Calculated results with some random noise added

compound, system, functional, remark, transition level ε(−1/−4) measured from the VBM [eV]
baddeleyite-type HfO₂, vacant hafnium site next to a zirconium atom occupying a hafnium lattice site, approximate hybrid DFT (HSE06), the host may rearrange around Zr_Hf–v_Hf(-1); Zr_Hf–v_Hf(-4) may not be converged, 2.03